Estimates only: a machine-learned model predicted what each named method would give, and no value below is a calculation or measurement. Some random noise has been added.

Using estimated r2SCAN, we find that the best-site segregation energy for the C_i defect placed at the TiGa3 (relaxed from COD 1533859)-on-Si(001) interface (remark: an idealized interface) is -1.7 eV.
System: the Ga (α-gallium)/Si(111) heterointerface hosting H at an interstitial site (remark: an idealized interface); functional: estimated r2SCAN; solute segregation energy (energy with the dopant at its preferred interface site less that with it in the semiconductor): -1.2 eV.
Estimated r2SCAN | a substitutional As atom at the interface of Ge(110) with an overlayer of Mo (bcc) (remark: an idealized interface) | interface segregation energy (lowest-energy interface site minus semiconductor bulk site) | about -0.92 eV
Estimated r2SCAN interface segregation energy (lowest-energy interface site minus semiconductor bulk site) for interstitial Li at the interface between IrSn and Ge(001) (remark: an idealized interface): -1.0 eV.
The estimated r2SCAN segregation energy per dopant atom for the Au_i defect at the boundary between Si(001) and a film of alpha-FeSi2 (tetragonal) (remark: an idealized interface) is -2.5 eV.
For reference, the estimated r2SCAN segregation energy (dopant energy at the best interface site minus that inside the semiconductor) for one Hf atom in an interstitial position at the Si(001) face beneath a layer of amorphous SiO2 (remark: an idealized interface; a learned potential made the glass) is -1.0 eV.
We consider the Hf2Si/SiGe(001) heterointerface hosting one Al atom in place of a host Si atom (remark: an idealized interface), for which the estimated r2SCAN minimum segregation energy (interface minus semiconductor interior, at the most favourable site) is about -1.1 eV.
For the vanadium interstitial at the Si(110) face beneath a layer of EuSi2 (remark: an idealized interface), estimated r2SCAN gives the segregation energy (minimum dopant energy over interface sites minus its energy within the semiconductor) as -2.6 eV.
Going by estimated r2SCAN, the energy of segregation (dopant at the optimal interface site minus dopant in the semiconductor) for In on the Si sublattice at the interface of Y2In on Si(111) (remark: an idealized interface) should be about -2.0 eV.
Result for V3Si (A15) on Ge(001) with substitutional Si at the interface (remark: an idealized interface), estimated r2SCAN level, bulk-to-interface segregation energy: -0.80 eV.
For a system consisting of an interstitial Fe atom at an interface site in the ScNiSi/Si(001) stack (remark: an idealized interface), the estimated r2SCAN dopant segregation energy is -2.3 eV.
Going by estimated r2SCAN, the segregation energy per atom (most stable interface position minus a position inside the semiconductor) for the As_Si substitutional defect at the interface of Pt2Si on SiGe(001) (remark: an idealized interface) should be 0.3 eV.
The table lists the estimated r2SCAN interfacial segregation energy (energy at the preferred interface site, taking the semiconductor interior as zero) for interstitial C at the plane of contact between Pt2Ga3 and Si(111) (remark: an idealized interface) as about -1.4 eV.
What does estimated r2SCAN give for the dopant segregation energy (best interface site relative to the semiconductor interior, negative if the interface is preferred) of Ti at an interstitial site placed at the NiAs2-on-Si(001) interface (remark: an idealized interface)? about -2.6 eV.
The estimated r2SCAN result for the interfacial dopant segregation energy of one Te atom in place of a host Si atom at the interface between Yb (fcc) and Si(110) (remark: an idealized interface) is -3.1 eV.
The interfacial dopant segregation energy for PtSn (relaxed from COD 1539840) on Si(110) with interstitial Al at the interface (remark: an idealized interface), according to estimated r2SCAN, is -2.6 eV.
If you need the segregation energy (final minus initial energy as the dopant leaves the semiconductor interior for the best interface site) for Se on the Si sublattice at the junction of Sr and Si(110) (remark: an idealized interface), estimated r2SCAN gives -5.0 eV.
